ML estimates for materials that may not exist (not simulated directly):

compound	symmetry	theory	atomization energy per atom [eV/atom]
orthorhombic ZrReIr2Pd4Rh2	Pmmm	ML-r2SCAN	5.83
trigonal Cs4GeCd3F12	P3m1	ML-r2SCAN	3.69